Predictions of a model fitted to DFT for known or invented materials

B₄Hf₃O₁₂ (I4̄3d), neutral point defect V_O, O-rich regime
functional: ML-r2SCAN
Δμ_tot: 0.01 Bohr magnetons

ilesite (MnSO₄·4H₂O), neutral point defect V_H, H-rich regime
functional: ML-r2SCAN+U
Δμ_tot: 0.89 Bohr magnetons

As₈Cs₈NaYZr₃ (P222), neutral point defect V_Na, Na-rich regime
functional: ML-r2SCAN
Δμ_tot: 0.78 Bohr magnetons

Cr₃Li₅S₁₁Sb₂ (P4/mmm), neutral point defect V_Li, Li-rich regime
functional: ML-r2SCAN
Δμ_tot: -0.06 Bohr magnetons